Predictions of a model fitted to DFT for materials that may not exist

At the ML-DFT (r2SCAN) level, CaGa4S7 (space group Pmn21) (at 300 K) shows a four phonon percent of heat carrying phonons scattering of 16.7. At the ML-DFT (r2SCAN) level, hexagonal MgPtAu6 (space group P-6m2, #187) shows a permittivity at 633 nm (ε1) of -9.7.